Estimates, from a fitted model

For each compound: ML-estimated elastic constant C44 [GPa]; ML-estimated atomic volume Ω [Å³]
TaGe is 85 16.71
Pd3Si is 71 13.99
Be5Pt0.95Ga0.05 is 117 9.04
PbMg0.45Nb0.55O3 is 71 13.04
Na1.5Li0.5CdGe is 20.6 22.8
MnMoNb is 77 15.04
Al3Te (I4/mmm) is 23.1 22.0
Br14Cs7Hg2Y is 4.72 40.3